Values estimated by a neural network for real and hypothetical materials (not simulated directly):

Calculations on Si(O2)4 [R-3m] with ML-r2SCAN+rVV10 yield a Young's modulus (Y) of 34.3 GPa.